These calculated values have been blurred a little, so none is exact

In0.5Ga0.5As, with In and Ga in alternate (001) planes (the real alloy is mostly random), H_i-H_i complex by approximate HSE06 -> energy lowering upon pairing, H_i(+1) + H_i(+1) + 2 e⁻ → H_i–H_i(0) 1.4 eV
molybdenite (MoS2) (space group P63/mmc), nearest-neighbour pair of substitutional W on the Mo site and one P atom in place of a host S atom by approximate HSE06 -> binding energy for E_F pinned at the valence band's top -0.27 eV